README: all listed values are machine-learned estimates of what the stated method would give and should not be cited as calculations or measurements. Some random noise has been added.

Turning to an overlayer of Pb(111) on β-YF3-structured YF3(111) with nitrogen impurities at 4.2e14 cm⁻² at the buried interface (remark: not checked against measurements), the ML-estimated DFT (r2SCAN) work of separation (relaxed separated slabs minus the joined interface, per unit area, with the impurity on its preferred side) amounts to 0.9 J m⁻².
Using ML-estimated DFT (r2SCAN), we find that the work of separation after relaxation for a film of TiN(001) on ZrO2(-111) (baddeleyite type) with 6.8 atoms of chlorine per square nanometre at the interface (remark: not checked against measurements) is about 0.09 J m⁻².
Checked the ML-estimated r2SCAN+rVV10 relaxed work of separation for a layer of Ag(111) on a substrate of N-terminated ε-Fe2N-structured Ta2N(11-21) with chlorine at an areal density of 6.9 nm^-2 sandwiched between them (remark: this method has passed no lab check, and failed one on pairs that react) and got about 0.6 J m⁻².
With the ML-estimated DFT (r2SCAN) functional, the relaxed work of separation (impurity left on the energetically preferred surface) for an overlayer of Os(0001) on B-terminated aluminium diboride-structured NbB2(0001) with 1.4e15 atoms/cm² of sulfur at the buried interface (remark: not checked against measurements) works out to about 0.86 J m⁻².
According to ML-estimated r2SCAN+rVV10, the work of separation (relaxed separated slabs minus the joined interface, per unit area, with the impurity on its preferred side) for a layer of Pt(111) on a substrate of CuAl2-structured Ni2B(101) with an amount of chlorine equivalent to 0.93 ML sandwiched between them (remark: this method has passed no lab check, and failed one on pairs that react) equals 2.0 J m⁻².
